At the ML-DFT (r2SCAN) level, YIr<sub>2</sub>Al [I4<sub>1</sub>/amd, tetragonal] shows a bulk elastic modulus of 164 GPa.